Surrogate-model predictions

monoclinic HfO<sub>2</sub>, W<sub>Hf</sub>–W<sub>Hf</sub> center by estimated HSE06 (remark: shallow levels aren't counted) → ε(−/2−) − E<sub>v</sub> 5.05 eV
α-Al<sub>2</sub>O<sub>3</sub> (R-3c), Si<sub>O</sub>–Si<sub>Al</sub> center by ML-estimated HSE06 → binding energy E<sub>b</sub> (positive if bound) for Si<sub>Al</sub><sup>+</sup> + Si<sub>O</sub><sup>6+</sup> ⇌ (Si<sub>Al</sub>–Si<sub>O</sub>)<sup>7+</sup> -1.58 eV
hexagonal GaN, Cu<sub>i</sub>–Va<sub>N</sub> center by ML-estimated HSE06 (remark: shallow levels aren't counted) → ε(2+/+) − E<sub>v</sub> 2.26 eV
InGaZnO4 (P2/m), complex formed by a B-for-Zn substitution and a La-for-Ga substitution, ordered alloy phase by surrogate HSE06 → binding energy E<sub>b</sub> (positive if bound) for B<sub>Zn</sub><sup>+</sup> + La<sub>Ga</sub><sup>0</sup> ⇌ (B<sub>Zn</sub>–La<sub>Ga</sub>)<sup>+</sup> 0.48 eV